Neural-network predictions for possibly hypothetical materials

| compound | symmetry | system | method | remark | result |
|---|---|---|---|---|---|
| P-3m1 MgO2H2(0001) on P41212 SiO2(101) | - | - | ML-r²SCAN+rVV10 | this method failed a lab check | work of separation (WoS) 0.96 J m⁻² |
| Pm-3m ScF3(100) on Fd-3m Si(110), fit 4 | - | - | ML-r²SCAN+rVV10 with HSE06 band edges | - | valence band lineup (ScF3 measured from Si) -6.38 eV |
| ZnRuCoFe | No. 216 | - | ML-r2SCAN meta-GGA | - | plasma frequency 4.41 eV |
| Sr2B | No. 62 | - | ML-r2SCAN meta-GGA | - | intrinsic resistivity at 300 K 35.5 μΩ·cm |
| Y5Mg4Ga | P4/mmm | (110) surface | ML-r2SCAN meta-GGA | - | work function Φ 3.55 eV |
| PdNi2Sc2 (111) | No. 127 | - | ML-r2SCAN meta-GGA | - | E_surf 1.62 J m⁻² |
| ZrInO2N | No. 73 | - | ML-r2SCAN meta-GGA | - | estimated band gap Eg 2.25 eV |
| Cr2Sn2O8(OH)2·H2O | No. 2 | - | ML-r²SCAN+U+rVV10 | - | formation energy from the elements -1.57 eV per atom |